According to ML-r2SCAN + SOC, Fr4K3In2BiBr16 in P-1 has a spin-splitting parameter α of the valence band of 0.000 eV Å.
According to ML-r2SCAN shifted to the HSE06 gap + SOC, VUKO6 in P2_1/c has a real refractive index (589 nm) of 2.0.
At the ML-r2SCAN shifted to the HSE06 gap level, La3NiScS7 in P63 shows a real refractive index (589 nm) of 2.7.
At the ML-r2SCAN+rVV10 with HSE06 band edges level, Fm-3m VH2(111) on P63/mmc Li3P(10-10) (remark: this method failed a lab check) shows a barrier height Φ_Bp of 1.0 eV.
According to ML-r2SCAN+rVV10, Bi7Te in C2/m has a predicted fundamental gap including spin–orbit effects of 0.0 eV.
According to ML-DFT-r2SCAN, Cu2Ge in Pmmn has a reflectance at 633 nm of 72 %.
According to ML-r2SCAN shifted to the HSE06 gap, Ti2AlMg3Si3O14F in P-1 has an ideal PCE at 0.5 μm absorber thickness (direct transitions only) of 0 %.
At the ML-r2SCAN+rVV10 with HSE06 band edges level, the FeSe2(101)/AlInAs2(112) [zincblende (110)] heterojunction, fit 2 shows a band offset CBM(FeSe2) − CBM(AlInAs2) of 0.4 eV.
According to ML-r2SCAN+rVV10, MnTlICl2 in P2_1/m has a predicted minimum direct band gap of 3.5 eV.
According to ML-r2SCAN+U, NiFe5V4MnO19 in C2/c has a hole density-of-states effective mass of 10 m_e.
According to ML-r2SCAN+rVV10 shifted to the HSE06 gap, SnAlInO5 in P-1 has a real refractive index (589 nm) of 1.9.
According to ML-DFT-r2SCAN, sodium hexafluorostannate(IV) in P321 has a predicted band gap volume deformation potential of -1.4 eV.